Values estimated by a neural network for known or invented materials (not simulated directly):

We ran an ML model of the study of a defect (r²SCAN+rVV10, against HSE06's band edges, with one trapped carrier's self-interaction removed) on Mg-site Li (Li_Mg) in ordered Mg0.5Cd0.5Te (space group I-42d) (remark: further charges may be stable) and found that its defect formation energy at mid-gap under the most favorable growth conditions is 0.18 eV.
When F on S's site in K2Zn3S4 (space group P2/c) (in the growth that favours it most) is calculated with ML-r²SCAN with HSE06 band edges (remark: further charges may be stable), the defect formation energy E^f for a mid-gap Fermi level is 1.04 eV.
We ran an ML model of the study of a defect (r²SCAN, against HSE06's band edges) on Si-site Pt (Pt_Si) in SiC (space group P6_3mc) (remark: further charges may be stable) and found that its defect formation energy at mid-gap under the most favorable growth conditions is 5.99 eV.
We ran ML-r²SCAN with HSE06 band edges on a H interstitial (H_i) in CaAlO(BO3) (space group Ccc2) (in the growth limit that most favours this defect) (remark: further charges may be stable) and found that its defect formation energy E^f for a mid-gap Fermi level is 1.15 eV.
We ran an ML model of the study of a defect (r²SCAN+rVV10, against HSE06's band edges) on interstitial K in AgIn3As2Te2 (space group P-4m2) (remark: further charges may be stable) and found that its defect formation energy at mid-gap under the most favorable growth conditions is 1.47 eV.
We ran ML-r²SCAN with HSE06 band edges on a Cd vacancy (V_Cd) in ordered Mg0.5Cd0.5NiPb2Se3S (space group C2) (in the growth limit that most favours this defect) (remark: further charges may be stable) and found that its defect formation energy E^f for a mid-gap Fermi level is 0.34 eV.
When a H interstitial (H_i) in Sc2SiO5 (space group C2/c) is calculated with an ML model of the study of a defect (r²SCAN, against HSE06's band edges) (remark: further charges may be stable), the defect formation energy at mid-gap under the most favorable growth conditions is 0.92 eV.
We ran ML-r²SCAN+rVV10 with HSE06 band edges on As-site P (P_As) in BaMg2As2 (space group P-3m1) (in the growth limit that most favours this defect) (remark: further charges may be stable) and found that its defect formation energy E^f for a mid-gap Fermi level is 0.17 eV.
When S on the In site (S_In) in spinel CdIn2S4 (in the growth limit that most favours this defect) is calculated with ML-r²SCAN with HSE06 band edges (remark: further charges may be stable), the defect formation energy E^f for a mid-gap Fermi level is 2.17 eV.
When Al on Zn's site in ZnTe (space group F-43m) (in the growth that favours it most) is calculated with ML-r²SCAN+rVV10 with HSE06 band edges (remark: further charges may be stable), the defect formation energy E^f for a mid-gap Fermi level is 0.32 eV.
We ran ML-r²SCAN with HSE06 band edges on an As vacancy (V_As) in ordered Al0.5Ga1.5AsSe (space group P-4m2) (in the growth limit that most favours this defect) (remark: further charges may be stable) and found that its defect formation energy E^f for a mid-gap Fermi level is 2.67 eV.
We ran ML-r²SCAN with HSE06 band edges on O on F's site in BaPbF6 (space group R-3) (in the growth that favours it most) (remark: further charges may be stable) and found that its defect formation energy E^f for a mid-gap Fermi level is 3.25 eV.